# Surrogate-model predictions (not calculations)

[an ML model of a dielectric-dependent hybrid+SOC] β-Al1.25In0.5Ga0.25O3/β-Al1.25In0.25Ga0.5O3 heterostructure on β-Al0.25In0.25Ga1.5O3(010) (remark: this method failed a lab check): valence band discontinuity ΔEv (positive if higher in β-Al1.25In0.5Ga0.25O3) = -0.02 eV